Neural-network predictions for materials that may not exist (not first-principles results).

We ran ML-r2SCAN+rVV10 with HSE06 band edges on a ThO$_{2}$(110) (Fm$\bar{3}$m)/GaP(111)B (F$\bar{4}$3m) stack and found that its valence offset (film less substrate) is -2.9 eV.
When a BiOF(001) (P4/nmm)/Ga$_{2}$Se$_{3}$(010) (Cc) stack is calculated with ML-r2SCAN+rVV10 with HSE06 band edges, the valence offset (film less substrate) is -2.7 eV.
When a CuNbO$_{3}$(021) (C2/m)/MoTe$_{2}$(0001) (P6$_{3}$/mmc) stack is calculated with ML-r2SCAN+rVV10 with HSE06 band edges, the valence offset (film less substrate) is -1.1 eV.
When a ScAlN$_{2}$(010) (Pmc2$_{1}$) [wurtzite (10-10)]/BaMoO$_{4}$(001) (I4$_{1}$/a) stack is calculated with ML-r2SCAN+rVV10 with HSE06 band edges, the valence offset (film less substrate) is 3.1 eV.
When a ZrO$_{2}$(100) (P4$_{2}$/nmc)/La$_{2}$O$_{3}$(0001) (P$\bar{3}$m1) stack is calculated with ML-r2SCAN+rVV10 with HSE06 band edges, the valence offset (film less substrate) is -0.4 eV.
We ran ML-r2SCAN+rVV10 with HSE06 band edges on a SrF$_{2}$(110) (Fm$\bar{3}$m)/MoS$_{2}$(0001) (P6$_{3}$/mmc) stack and found that its valence offset (film less substrate) is -3.1 eV.
We ran ML-r2SCAN+rVV10 with HSE06 band edges on a K$_{2}$S$_{3}$(110) (Cmc2$_{1}$)/Li$_{3}$Sb(100) (Fm$\bar{3}$m) stack and found that its valence offset (film less substrate) is -2.1 eV.
When a V$_{2}$MoO$_{8}$(010) (Cmm2)/GeSb$_{2}$Te$_{4}$(0001) (R$\bar{3}$m) stack is calculated with ML-r2SCAN+rVV10 with HSE06 band edges, the valence offset (film less substrate) is -2.2 eV.
When a HoNiSb(100) (F$\bar{4}$3m)/PbTe(110) (Fm$\bar{3}$m) stack, fit 2 is calculated with ML-r2SCAN+rVV10 with HSE06 band edges (remark: 4f levels left out), the valence offset (film less substrate) is 0.7 eV.
We ran ML-r2SCAN+rVV10 with HSE06 band edges on a SrO(100) (Fm$\bar{3}$m)/ZrMo$_{2}$O$_{8}$(001) (C2/c) stack and found that its valence offset (film less substrate) is 1.8 eV.
We ran ML-r2SCAN+rVV10 with HSE06 band edges on P4/nmm LaOF(100) on C2/c Nb2O5(100) and found that its valence offset (film less substrate) is 0.7 eV.
We ran ML-r2SCAN+rVV10 with HSE06 band edges on a DyCl$_{3}$(001) (Cmcm)/InP(100) (F$\bar{4}$3m) stack, fit 2 (remark: 4f levels left out) and found that its valence offset (film less substrate) is -3.6 eV.